Approximate values from a learned model for possibly hypothetical materials (not first-principles results).

When amorphous Sb11Ge16S73 is calculated with ML-r²SCAN+D3 (remark: a learned potential made the glass), the estimated gap without tail states is 2.12 eV.
We ran ML-r²SCAN+rVV10 with HSE06 band edges on Fm-3m Ir(111) on Pmc21 InGaN2(100) [wurtzite (11-20)] (remark: this method failed a lab check) and found that its electron barrier is 0.14 eV.
We ran ML-r2SCAN on HfScAl5Ni5Rh8 (P4/mmm) and found that its plasma frequency is 2.96 eV.
We ran ML-r²SCAN+rVV10 with HSE06 band edges on single-layer HfS2 on an Os(10-10) electrode (remark: this method failed a lab check) and found that its electron barrier is 0.56 eV.
We ran ML-r²SCAN+rVV10 on CsTbPb2I8 (F-43m) and found that its shear modulus is 5.1 GPa.
We ran ML-r²SCAN+rVV10 on amorphous La38Ni33Al29 oxide (remark: a learned potential made the glass) and found that its Young's modulus is 90 GPa.
When the (110) ScNiB4 surface (Pbam) is calculated with ML-r2SCAN, the adsorption energy of O by r2SCAN is -2.09 eV.
We ran ML-r2SCAN on MnPtPaO6 (C2) and found that its bulk modulus is 172 GPa.